Estimates, from a fitted model

# ML-estimated band-gap energy [electronvolts]; ML-estimated CTE [10⁻⁶/K]; ML-estimated Debye temperature [K]; ML-estimated atomic volume [Å³ per atom]; ML-estimated coefficient of thermal conductivity [W m⁻¹ K⁻¹]
Co₀.₉Ni₀.₁SbTe: 0.22, 11, 302, 20.9, 3.15
Ba₃MnGeO₆: 3.0, 12, 315, 16.76, 1.49
In₀.₄₅Cd₀.₅₅Sb₀.₂₁Te₀.₇₉: 0.9, 12, 161, 32.5, 0.90
Cd₀.₉₄Mn₀.₀₆Ga₂O₄: 3.4, 6.6, 437, 11.39, 7.0
GeBrO: 3.8, 21, 185, 23.0, 2.57
RbEu₆Ti₂Nb₃O₂₁: 3.0, 7.9, 427, 13.24, 1.85
CeClS: 2.3, 16, 281, 24.4, 1.44
ordered MgSe₀.₇₅S₀.₂₅: 4.5, 17, 386, 20.1, 2.96
LiSn2N3: 2.0, 8, 467, 12.83, 19.9
Ge0.97Si0.05Se2: 2.3, 11, 184, 27.6, 1.91
K₄Rb₂MnPbBr₁₂: 2.5, 33, 130, 35.6, 0.421
Ga₀.₂In₀.₈SnAsSe: 0.74, 10, 193, 26.9, 1.55
HfS₁.₉Te₀.₁: 1.5, 11, 230, 23.0, 4.45
Ca₂PNO₃: 5.4, 11, 523, 12.55, 3.17
LiC₂N₃: 5.3, 30, 460, 10.61, 8.2
In₀.₂Ga₁.₈HgSe₄: 1.9, 9, 202, 25.5, 1.15
Sr₃In₄P₄O₁₉: 4.7, 10, 420, 13.02, 2.35
HfTl₂ZnSe₄: 1.4, 11, 156, 26.4, 0.493
Bi₂Te₂.₅₇Se₀.₄₃: 0.22, 15, 162, 33.1, 1.07
Y₀.₇₈Ga₀.₂₂N: 2.3, 10, 493, 14.15, 4.08
Na₂CaTa₂O₇: 4.0, 12, 462, 12.80, 1.91
RbLaSiS₄: 3.9, 19, 226, 26.5, 1.03
Gd₃In₃Se₁₄SiAg₆: 1.6, 13, 180, 24.8, 0.413
CsFeI₃: 2.4, 31, 108, 38.9, 0.60